Estimated by a model fitted to DFT

A-La2O3, nearest-neighbour configuration of the Fe_i defect and the Te-on-O substitution
functional: estimated HSE06
Fermi-level-dependent binding energy at the conduction band's bottom: 0.54 eV

zinc-blende InP (F-43m), nearest-neighbour pair of the Li interstitial and an interstitial Cr atom
functional: ML-HSE06
binding energy of the pair in charge state +1: 0.26 eV